# Estimates from a network trained on simulations for real and hypothetical materials

Task: estimate the ML-GGA-PBEsol result for Pr₂Ta₃Si₂Pd₂Se₉ (Amm2).
Answer: shear modulus G 41.5 GPa